# Properties predicted by machine learning for possibly hypothetical materials (not simulated directly)

With ML-r2SCAN, we obtain for cubic ThAg₃ [Pm3̄m, cubic] a shear modulus of 24 GPa.
With ML-PBEsol, we obtain for trigonal MgHfRh₂Ga₂ [P3̄m1, trigonal] an intrinsic resistivity at 300 K of 23 uOhm cm.
Calculations on a (101̄1)-oriented trigonal Ca₂GdO₃ surface [P3̄m1, trigonal] with ML-r²SCAN+rVV10 yield a workfunction of 3.1 eV.
With ML-r2SCAN, we obtain for the crystalline AlV–ZrO₂ interface (remark: a learned potential made the glass; this method failed a lab check) a Φ_m,eff of 3.7 eV.
With ML-r2SCAN, we obtain for Mo2S3 on AlN(0001) an energy per unit interface area of 1.9 J/m^2.
Calculations on a neutral O vacancy in BaCeV2O8 [P-3m1] (O-rich) with ML-r2SCAN yield a ΔE_f of 3.9 eV.
Calculations on monoclinic SbI [C2/m, monoclinic] with ML-r²SCAN+rVV10 yield an electron effective mass m* of 0.26 m₀.
With ML-r2SCAN, we obtain for orthorhombic NaNbS₆ [Cmcm, orthorhombic] (calculated at 300 K) a lattice thermal conductivity κ_l in the absence of isotopic disorder of 1.2 W/m-K.